formula	space group	theory	result
GaInSb2	P-4m2	ML-r2SCAN and r2SCAN+rVV10	ion-clamped dielectric constant 16
bismuth orthoarsenate (BiAsO4)	C2/c	ML-HSE	ion-clamped dielectric constant 4.4
Rb2CdSnSe4	I-42m	ML-r²SCAN	r2SCAN high-frequency relative permittivity 5.1
Mg2ZnTe3O12	P-31m	ML-HSE	ion-clamped dielectric constant 3.5
BaGa2TeO6	C2/c	ML-HSE	ion-clamped dielectric constant 3.4
Cs3Mo2O8	C2/m	ML-r2SCAN+U and HSE06	ion-clamped dielectric constant 2.7
As8P7HOs4	P21	ML-HSE	ion-clamped dielectric constant 14
Y2Be3Mo2O12	I41/acd	ML-HSE06, on the structure from r2SCAN	ion-clamped dielectric constant 3.9
LGS (La3Ga5SiO14)	P3	ML-HSE	ion-clamped dielectric constant 3.5
SrCa3Mg2Se6	Immm	ML-HSE	ion-clamped dielectric constant 5.2
C14H8N2O4	Pc	ML-r2SCAN and r2SCAN+rVV10	ion-clamped dielectric constant 3.4
lithium iodate (LiIO3)	P4/mnc	ML-HSE	ion-clamped dielectric constant 3.2
Lu3O3TeCl	R3m	ML-r²SCAN	r2SCAN high-frequency relative permittivity 5.3
Na3TbCl6	P21/c	ML-r2SCAN and r2SCAN+rVV10	ion-clamped dielectric constant 2.7
Au2S3	Imm2	ML-HSE	ion-clamped dielectric constant 7.9
Cd2RuO4	P43212	ML-r2SCANh	ion-clamped dielectric constant 6.1
In2Sn3As8Se18	P21	ML-HSE	ion-clamped dielectric constant 10
Li2CdGe3O8	P1	ML-r2SCAN+U and HSE06	ion-clamped dielectric constant 2.9
Fr3FeBr5	I4/mcm	ML-r2SCAN+U+rVV10 and HSE06	ion-clamped dielectric constant 2.9
Ga2Al2GeO8	C2/m	ML-r²SCAN	ion-clamped dielectric constant 3.3
Ba2Si11O24	P1	ML-HSE	ion-clamped dielectric constant 2.5
ZnInON	Pca21	ML-HSE	ion-clamped dielectric constant 5.4
CsVF4	P4/nmm	ML-r2SCAN+U and HSE06	ion-clamped dielectric constant 2.3
LaNdAl2O6	R32	ML-HSE	ion-clamped dielectric constant 4.1
Ca3La2UP6	C2/m	ML-HSE	ion-clamped dielectric constant 10
Nb3AsO10	Pmma	ML-r²SCAN	r2SCAN high-frequency relative permittivity 4.9
Sr6Y2Ga4O15	C2	ML-r²SCAN	r2SCAN high-frequency relative permittivity 3.5
Ca3TiO5	P4/nmm	ML-r2SCAN+U	ion-clamped dielectric constant 3.6
Cs2Ga2(O2)(PO4)2	P-1	ML-HSE	ion-clamped dielectric constant 2.4
Mn10Pb3Br26	I-4	ML-r2SCAN+U+rVV10 and HSE06	ion-clamped dielectric constant 4.0
Mn2NiSnMoSeO6	P-1	ML-HSE	ion-clamped dielectric constant 6.3
Sr4InNbO8	Cmmm	ML-r²SCAN	ion-clamped dielectric constant 3.9